{"formula": "K2LiZnBr4Cl", "sg": "P3", "xc": "ML-r2SCAN+rVV10 shifted to the HSE06 gap", "direct absorption coefficient at 589 nm [per μm]": 0.0}
{"formula": "FeAs4", "sg": "C2/c", "xc": "ML-r2SCAN shifted to the HSE06 gap", "direct absorption coefficient at 589 nm [per μm]": 22.3}
{"formula": "CsPbF5", "sg": "Imma", "xc": "ML-r2SCAN shifted to the HSE06 gap", "direct absorption coefficient at 589 nm [per μm]": 0.0}
{"formula": "Sn4Ba11Po6S11", "sg": "P-3m1", "xc": "ML-r2SCAN shifted to the HSE06 gap with spin–orbit coupling", "direct absorption coefficient at 589 nm [per μm]": 11.1}
{"formula": "PaLi2Cs2Se4", "sg": "P6_3mc", "xc": "ML-r2SCAN+rVV10 shifted to the HSE06 gap", "direct absorption coefficient at 589 nm [per μm]": 0.0}
{"formula": "Rb3PdO2", "sg": "Pnnm", "xc": "ML-r2SCAN+rVV10 shifted to the HSE06 gap", "direct absorption coefficient at 589 nm [per μm]": 0.1}
{"formula": "CrMn3MgO8", "sg": "C2/m", "xc": "ML-r2SCAN+U shifted to the HSE06 gap", "direct absorption coefficient at 589 nm [per μm]": 0.0}
{"formula": "SnH2HgN5", "sg": "P2_1/c", "xc": "ML-r2SCAN+rVV10 shifted to the HSE06 gap", "direct absorption coefficient at 589 nm [per μm]": 0.0}
{"formula": "C25H28Br2O12Se2", "sg": "P1", "xc": "ML-r2SCAN+rVV10 shifted to the HSE06 gap", "direct absorption coefficient at 589 nm [per μm]": 0.0}
{"formula": "Li2MnP2O7", "sg": "Imma", "xc": "ML-r2SCAN shifted to the HSE06 gap", "direct absorption coefficient at 589 nm [per μm]": 0.0}
{"formula": "Rh3Rb2Se6", "sg": "C2/c", "xc": "ML-r2SCAN+rVV10 shifted to the HSE06 gap", "direct absorption coefficient at 589 nm [per μm]": 24.2}
{"formula": "Ag7Sb8BrO24", "sg": "Pnnm", "xc": "ML-r2SCAN shifted to the HSE06 gap", "direct absorption coefficient at 589 nm [per μm]": 1.8}
{"formula": "Zr2MnS6", "sg": "C2/m", "xc": "ML-r2SCAN+rVV10 shifted to the HSE06 gap", "direct absorption coefficient at 589 nm [per μm]": 23.0}
{"formula": "Cr2PbKF9", "sg": "P1", "xc": "ML-r2SCAN+U shifted to the HSE06 gap", "direct absorption coefficient at 589 nm [per μm]": 0.0}
{"formula": "NaSm3SiO7", "sg": "P63", "xc": "ML-r2SCAN shifted to the HSE06 gap", "direct absorption coefficient at 589 nm [per μm]": 0.0}
{"formula": "K3I2Cl", "sg": "I4/mmm", "xc": "ML-r2SCAN+rVV10 shifted to the HSE06 gap", "direct absorption coefficient at 589 nm [per μm]": 0.0}
{"formula": "K3Tl3PbCl8", "sg": "R-3m", "xc": "ML-r2SCAN+rVV10 shifted to the HSE06 gap", "direct absorption coefficient at 589 nm [per μm]": 0.0}
{"formula": "ZrCu4Te4", "sg": "P-43m", "xc": "ML-r2SCAN+rVV10 shifted to the HSE06 gap", "direct absorption coefficient at 589 nm [per μm]": 0.4}
{"formula": "K2Mg3Hf2S8", "sg": "C2", "xc": "ML-r2SCAN+rVV10 shifted to the HSE06 gap", "direct absorption coefficient at 589 nm [per μm]": 0.0}
{"formula": "Na2S3O10", "sg": "P2_1/c", "xc": "ML-r2SCAN shifted to the HSE06 gap", "direct absorption coefficient at 589 nm [per μm]": 0.0}
{"formula": "Zn3NiF8", "sg": "P1", "xc": "ML-r2SCAN+U shifted to the HSE06 gap", "direct absorption coefficient at 589 nm [per μm]": 0.0}
{"formula": "YAuS2", "sg": "P6_3/mmc", "xc": "ML-r2SCAN shifted to the HSE06 gap", "direct absorption coefficient at 589 nm [per μm]": 0.0}
{"formula": "C4H6Br4O4", "sg": "P-1", "xc": "ML-r2SCAN+rVV10 shifted to the HSE06 gap", "direct absorption coefficient at 589 nm [per μm]": 0.0}
{"formula": "MgCaPI", "sg": "P4/nmm", "xc": "ML-r2SCAN shifted to the HSE06 gap", "direct absorption coefficient at 589 nm [per μm]": 0.0}
{"formula": "ScCa6B2As3N12", "sg": "I-4", "xc": "ML-r2SCAN shifted to the HSE06 gap", "direct absorption coefficient at 589 nm [per μm]": 0.0}
{"formula": "Ca3MnCl8", "sg": "R-3m", "xc": "ML-r2SCAN shifted to the HSE06 gap with spin–orbit coupling", "direct absorption coefficient at 589 nm [per μm]": 0.0}
{"formula": "SnN2Br2", "sg": "C2/m", "xc": "ML-r2SCAN+rVV10 shifted to the HSE06 gap", "direct absorption coefficient at 589 nm [per μm]": 0.0}
{"formula": "NiVRb3F12", "sg": "P2_12_12_1", "xc": "ML-r2SCAN+U+rVV10 shifted to the HSE06 gap", "direct absorption coefficient at 589 nm [per μm]": 0.0}
{"formula": "NaH4PO8S", "sg": "P2_1", "xc": "ML-r2SCAN+rVV10 shifted to the HSE06 gap", "direct absorption coefficient at 589 nm [per μm]": 0.0}
{"formula": "TiTeSe4", "sg": "C2/m", "xc": "ML-r2SCAN+rVV10 shifted to the HSE06 gap", "direct absorption coefficient at 589 nm [per μm]": 43.0}
{"formula": "V4CaFeO12", "sg": "C2", "xc": "ML-r2SCAN+U shifted to the HSE06 gap", "direct absorption coefficient at 589 nm [per μm]": 0.4}
{"formula": "BaLi4Cu3F12", "sg": "Im-3", "xc": "ML-r2SCAN shifted to the HSE06 gap", "direct absorption coefficient at 589 nm [per μm]": 0.0}